# Surrogate-model predictions for possibly hypothetical materials

trigonal Ti2Al2CdO8 [P-3] | ML-r2SCAN | hole eff. mass (c direction): 5.3 m_0
orthorhombic GeBiSbOsO8 [Pna21] | ML-r2SCAN | hole eff. mass (c direction): 8.7 m_0
orthorhombic AgSc3LiSbSe7 [Pnma] | ML-r2SCAN+rVV10 | hole eff. mass (c direction): 1.78 m_0
triclinic Bi3In2LaS9 [P-1] | ML-r2SCAN+rVV10 | hole eff. mass (c direction): 1.55 m_0